Surrogate-model predictions

surrogate r2SCAN+rVV10 run on P63/mmc Co(10-10) on R-3m Sr2NBr(10-14) (remark: this method failed a lab check: work of separation) finished: separation work = 1.59 J m-2
surrogate r2SCAN+rVV10 run on MgCl2(0001) grown on 4H SiC(0001)B finished: separation work = 0.33 J m-2
surrogate r2SCAN+rVV10 run on hexagonal La(0001) grown on GaPO4(0001) (remark: this method failed a lab check: work of separation) finished: separation work = 3.07 J m-2
surrogate r2SCAN+rVV10 run on CuAlTe2(103) grown on MgO2H2(0001) finished: separation work = 0.25 J m-2
surrogate r2SCAN+rVV10 run on Pn-3m Cu2O(110) on I41/amd Mg2NF(001) finished: separation work = 1.79 J m-2
surrogate r2SCAN+rVV10 run on ZrNi3(0001) grown on MoSi2(001) finished: separation work = 4.22 J m-2
surrogate r2SCAN+rVV10 run on CuS(0001) grown on CaCO3(0001) (remark: this method failed a lab check: work of separation) finished: separation work = 0.57 J m-2
surrogate r2SCAN+rVV10 run on Sn(101) grown on IrO2(101) finished: separation work = 2.52 J m-2
surrogate r2SCAN+rVV10 run on HfTe5(010) grown on NiSi2(111) finished: separation work = 0.43 J m-2
surrogate r2SCAN+rVV10 run on TiSi2(001) [Fddd] grown on ThCl4(101) (remark: this method failed a lab check: work of separation) finished: separation work = 0.57 J m-2
surrogate r2SCAN+rVV10 run on RuB2(001) grown on LiCoO2(10-14) (remark: this method failed a lab check: work of separation) finished: separation work = 2.44 J m-2
surrogate r2SCAN+rVV10 run on SnO(001) grown on Na2PtO2(001) finished: separation work = 0.35 J m-2